# A fitted model's guesses for materials that may not exist

crystal; method; remark; formation energy [eV/atom]
a-Te0.67Ba0.27Zr0.06O1.73; ML-r2SCAN+rVV10; a learned potential made the glass; -1.79